These calculated values have been blurred a little, so none is exact.

For reference, the approximate HSE06 transition level below conduction band (-1/-2) for the Vac_Al–Ge_Al complex in α-aluminum(III) oxide (R-3c) (remark: Ge_Al–v_Al can rearrange into a lower defect) is about 6.3 eV.
The predicted transition level below conduction band (-2/-3) for the Vac_Zn–N_O complex in indium gallium zinc oxide (P2/m, an ordered alloy) (remark: N_O–v_Zn(-3) can rearrange into a lower defect; N_O–v_Zn can rearrange into a lower defect; at or just beyond a band edge in HSE06), using approximate HSE06, is about 0.0 eV.
Note on Cl on S's site next to Cl on S's site in 2H-MoS2 (P63/mmc) (remark: Cl_S–Cl_S(+2) has its parts in two layers): transition level below conduction band (+2/+1) with approximate HSE06 is 0.8 eV.
Approximate HSE06 puts the transition level below conduction band (-1/-2) for the Ti_Hf–Si_Hf complex in ferroelectric orthorhombic hafnium(IV) oxide at about 1.0 eV.
Modelling Ti on Al's site in wurtzite AlN (P63mc) with approximate HSE06, one finds that the transition level below conduction band (0/-1) is about 1.09 eV.
System: the H_i–W_In complex in indium gallium zinc oxide (P2/m, an ordered alloy) (remark: W_In–H_i(+4) may not be converged); functional: approximate HSE06; transition level below conduction band (+4/+3): 1.0 eV.
The entry for B on N's site next to O on N's site in h-BN (P63/mmc) records the approximate HSE06 transition level below conduction band (+1/0) as about 3.3 eV.
Based on approximate HSE06, the transition level below conduction band (+2/0) for the Vac_N–B_Si complex in sinoite (disilicon dinitride oxide) (remark: B_Si–v_N(+2) can rearrange into a lower defect; B_Si–v_N can rearrange into a lower defect) is estimated at about 5.10 eV.
Entry for the Vac_Ga–Mg_Zn complex in indium gallium zinc oxide (P2/m, an ordered alloy) (remark: the host may rearrange around Mg_Zn–v_Ga(0)): approximate HSE06 transition level below conduction band (0/-3) = 1.2 eV.
Modelling the Mg_C–Be_C complex in cubic diamond (carbon) with approximate HSE06, one finds that the transition level below conduction band (0/-1) is 3.4 eV.
At the approximate HSE06 level, the transition level below conduction band (-2/-3) for N on O's site next to Ti on Hf's site in HfSiO4 (I41/amd) is about 0.3 eV.
If approximate HSE06 is used for the Ta_Zr–N_O complex in monoclinic zirconium(IV) oxide (P21/c), the resulting transition level below conduction band (+3/0) is 3.5 eV.
Evaluating the transition level below conduction band (+1/0) for the point defect As_In in ZB indium monophosphide with approximate HSE06 gives 0.48 eV.
Property: transition level below conduction band (+1/-1); system: interstitial C next to interstitial N in 4H-SiC (P63mc); approximate HSE06 value: about 0.54 eV.
For a system consisting of the Vac_Si–P_Si complex in 3C-carborundum (remark: P_Si–v_Si can rearrange into a lower defect), the approximate HSE06 transition level below conduction band (0/-1) is 0.1 eV.
